Output of a DFT surrogate for known or invented materials (not calculations):

[ML-HSE06 on a learned potential's paths] gold(I) nitride (Pm3̄m), migration of the gold interstitial, ion charge: 1, path: the easiest: migration barrier = 0.51 eV
[ML-HSE06 on a learned potential's paths] SmErO₃ (Pnma), samarium vacancy diffusion, ion charge: 1, path: the easiest: migration barrier = 3.17 eV
[ML-r2SCAN on a learned potential's paths] Ir₂VO₇ (Pna2₁), oxygen vacancy diffusion, path: the easiest: migration barrier = 1.40 eV
[ML-r2SCAN on a learned potential's paths] Zn₂HfO₄ (P4₃22), oxygen vacancy diffusion, ion charge: -2, path: the easiest: migration barrier = 0.88 eV
[ML-r2SCAN on a learned potential's paths] Sr₂Pt₇GaP₃ (I4̄m2), strontium vacancy diffusion, path: the easiest: migration barrier = 2.00 eV
[ML-r2SCAN on a learned potential's paths] aluminum nitride (P6₃mc), nitrogen vacancy diffusion, ion charge: -3, path: the easiest: migration barrier = 3.15 eV
[ML-HSE06 on a learned potential's paths] K₂NiAs (Cmcm), nickel vacancy diffusion, ion charge: 1, path: the easiest: migration barrier = 1.20 eV
[ML-r2SCAN+rVV10 on a learned potential's paths] Ag2GeTeSe2 (Cmc21), Ge migration by the interstitial mechanism, charge: 2, path: the easiest: migration barrier = 0.36 eV
[ML-r2SCAN+rVV10 on a learned potential's paths] BaLaAgTe₃ (Cmcm), silver vacancy diffusion, ion charge: 1, path: the easiest: migration barrier = 1.38 eV
[ML-r2SCAN on a learned potential's paths] VN (P-6m2), N migration by the vacancy mechanism, path: the easiest: migration barrier = 4.15 eV
[ML-r2SCAN on a learned potential's paths] YGa (Cmcm), migration of the gallium interstitial, path: the easiest: migration barrier = 0.73 eV
[ML-r2SCAN on a learned potential's paths] IrSbS (P2₁3), sulfur vacancy diffusion, ion charge: -2, path: the easiest: migration barrier = 3.46 eV